{"compound": "iridium (001) on fluorite-structured calcium fluoride (111)", "method": "ML-r2SCAN+rVV10", "remark": "this method failed a lab check", "separation work [J m⁻²]": 0.55}
{"compound": "NiAl(110) on Mo-ended Mo3Si(001) (A15 structure)", "method": "ML-r2SCAN+rVV10", "remark": "this method failed a lab check", "separation work [J m⁻²]": 3.36}
{"compound": "Nb(110) on Y2SiO5(001) (X2 oxyorthosilicate structure)", "method": "ML-r2SCAN+rVV10", "remark": "this method failed a lab check", "separation work [J m⁻²]": 1.42}
{"compound": "rhenium (0001) on CrB-structured tantalum monoboride (101)", "method": "ML-r2SCAN+rVV10", "remark": "this method failed a lab check", "separation work [J m⁻²]": 4.94}
{"compound": "Cu3Au(111) on HfSi(210) (FeB structure)", "method": "ML-r2SCAN+rVV10", "remark": "this method failed a lab check", "separation work [J m⁻²]": 2.84}
{"compound": "Fe(110) on N-ended Ta2N(0001) (ε-Fe2N structure)", "method": "ML-r2SCAN+rVV10", "remark": "this method failed a lab check", "separation work [J m⁻²]": 3.42}
{"compound": "lead (111) on C-terminated antiperovskite-structured Ti3AlC (111)", "method": "ML-r2SCAN+rVV10", "remark": "this method failed a lab check", "separation work [J m⁻²]": 1.73}
{"compound": "nickel monoaluminide (110) on MnP-structured iridium monosilicide (011)", "method": "ML-r2SCAN+rVV10", "remark": "this method failed a lab check", "separation work [J m⁻²]": 3.03}
{"compound": "rhodium (111) on ζ-Fe2N-structured dimolybdenum carbide (110)", "method": "ML-r2SCAN+rVV10", "remark": "this method failed a lab check", "separation work [J m⁻²]": 4.69}
{"compound": "palladium (111) on Ga-terminated 211 MAX-structured Ti2GaC (0001)", "method": "ML-r2SCAN+rVV10", "remark": "this method failed a lab check", "separation work [J m⁻²]": 4.15}
{"compound": "Cu3Au (111) on TaN-terminated ε-Fe2N-structured ditantalum nitride (10−11)", "method": "ML-r2SCAN+rVV10", "remark": "this method failed a lab check", "separation work [J m⁻²]": 2.46}
{"compound": "Cu(111) on Si3N4(10−10) (β-silicon nitride structure)", "method": "ML-r2SCAN+rVV10", "remark": "this method failed a lab check", "separation work [J m⁻²]": 1.94}
{"compound": "La(111) on Pt2Si(112) (ThH2 structure)", "method": "ML-r2SCAN+rVV10", "remark": "this method failed a lab check", "separation work [J m⁻²]": 3.47}
{"compound": "Ir(111) on CoSi(001) (FeSi structure)", "method": "ML-r2SCAN+rVV10", "remark": "this method failed a lab check", "separation work [J m⁻²]": 4.32}
{"compound": "tin (100) on orthorhombic perovskite-structured lanthanum scandate (010)", "method": "ML-r2SCAN+rVV10", "remark": "this method failed a lab check", "separation work [J m⁻²]": 0.99}
{"compound": "silver (001) on CuAl2-structured ditantalum boride (101)", "method": "ML-r2SCAN+rVV10", "remark": "this method failed a lab check", "separation work [J m⁻²]": 2.90}